# A fitted model's guesses for real and hypothetical materials

1. PbTiO3/Sr0.5Pb0.5TiO3 on CaHfO3(001): an ML model of a dielectric-dependent hybrid + spin-orbit coupling (remark: this method failed a lab check) valence band offset of PbTiO₃ with respect to Sr₀.₅Pb₀.₅TiO₃ 0.12 eV
2. cubic Hf₃Zn₃C (space group Fd3̄m, #227), Zn vacancy hopping, path: the easiest: ML-r²SCAN on a learned potential's paths migration barrier 0.84 eV
3. orthorhombic Tc₄GaAl (space group Cmmm, #65): ML-r2SCAN meta-GGA resistivity ρ at 300 K 24.5 μΩ·cm
4. KPb4LaSe6 (space group I41/amd): ML-r²SCAN+rVV10 electron band mass 0.251 mₑ
5. monoclinic Hf₂CuAs(101̄) surface (space group P2₁/m, #11): an ML model of the study of adsorption in HSE06+D4 (starting from r²SCAN's structures) energy of adsorption of hydrogen from D4-corrected HSE06 -0.65 eV
6. orthorhombic Y₆HgFe₂ (space group Immm, #71): ML-r2SCAN meta-GGA plasma energy 1.52 eV
7. amorphous Si61Sr39 oxide: ML-r2SCAN meta-GGA (remark: a learned potential made the glass) estimated band gap (tail states included) 4.30 eV
8. monoclinic La₃Pt₂Zn₄ (space group C2/m, #12): ML-r2SCAN meta-GGA estimated E_g 0.00 eV
9. InAlSb (In fraction 0.125)/InAs (substrate: GaSb(110)): ML-HSE06 + spin-orbit coupling (remark: this method failed a lab check) valence band offset of In₀.₁₂₅Al₀.₈₇₅Sb with respect to InAs 0.36 eV
10. monoclinic zirconium diarsenide (ZrAs₂) (space group C2/m, #12): ML-r2SCAN meta-GGA plasma energy 2.60 eV
11. Al0.375Ga0.625N/In0.1875Al0.8125N on ZnO(0001): ML-HSE06 + spin-orbit coupling (remark: this method failed a lab check) conduction band offset of In₀.₁₈₇₅Al₀.₈₁₂₅N with respect to Al₀.₃₇₅Ga₀.₆₂₅N -0.02 eV
12. amorphous As28Te65Se7: an ML model of a learned potential ρ_mass 5.44 g/cm3